Machine-learning estimates for real and hypothetical materials:

Calculations on Pt3Sn(111) on CaTiO3(001) (orthorhombic perovskite structure) with ML-r2SCAN+rVV10 with HSE06 band edges yield an n-type Schottky barrier of 0.6 eV. Calculations on the Au(111)–BeO(10−10) (wurtzite structure) interface with ML-r2SCAN+rVV10 with HSE06 band edges yield an n-type Schottky barrier of 5.9 eV. Calculations on Ir(001) on BaSO4(001) (baryte structure) with ML-r2SCAN+rVV10 with HSE06 band edges yield an n-type Schottky barrier of 4.6 eV. Calculations on the Os(0001)–BaWO4(101) (scheelite structure) interface with ML-r2SCAN+rVV10 with HSE06 band edges yield an n-type Schottky barrier of 2.5 eV. With ML-r2SCAN+rVV10 with HSE06 band edges, we obtain for the NiAl(110)–K-ended KMgF3(001) (cubic perovskite structure) interface an n-type Schottky barrier of 4.4 eV. Calculations on the Pt(001)–La2SiO5(−101) (X1 oxyorthosilicate structure) interface with ML-r2SCAN+rVV10 with HSE06 band edges yield an n-type Schottky barrier of 3.7 eV. With ML-r2SCAN+rVV10 with HSE06 band edges, we obtain for Os(0001) on MgGa2O4(001) (spinel structure) an n-type Schottky barrier of 1.8 eV. With ML-r2SCAN+rVV10 with HSE06 band edges, we obtain for the Re(0001)–LaGaO3(120) (orthorhombic perovskite structure) interface an n-type Schottky barrier of 2.3 eV.